Surrogate-model predictions

[ML-estimated r2SCAN+rVV10] PrH2(110) (Fm-3m) on La2TiO5(001) (Pnma) (remark: this method failed a lab check: work of separation): work of separation per unit area = 1.89 J/m^2
[ML-estimated r2SCAN+rVV10] molybdenum disilicide-type MoSi2(001) with a Fe(110) overlayer (remark: this method has passed no lab check, and failed one on pairs that react): interface separation energy = 4.27 J/m^2
[ML-estimated r2SCAN+rVV10] RbCaF3(110) (Pm-3m) on BeO(10-10) (P63mc): work of separation per unit area = 0.93 J/m^2
[ML-estimated r2SCAN+rVV10] Im-3m W(110) on R3c BaB2O4(11-20) (remark: this method failed a lab check: work of separation): work of separation per unit area = 1.07 J/m^2